A fitted model's guesses for possibly hypothetical materials

monoclinic Al$_{2}$SrGe$_{2}$O$_{8}$ (No. 14) by ML-r²SCAN -> m$_{h}$* 15 mₑ
Pd(111) in contact with GeO$_{2}$(101) (rutile structure) by ML-r2SCAN+rVV10 (remark: this method failed a lab check) -> interfacial work of separation 1.5 J m-2
triclinic IrV$_{6}$Rb$_{2}$I$_{6}$O$_{33}$ (No. 2) by ML-r²SCAN -> m$_{h}$* 12 mₑ
monoclinic ScIn$_{7}$O$_{12}$ (No. 15) by ML-r²SCAN -> m$_{h}$* 5 mₑ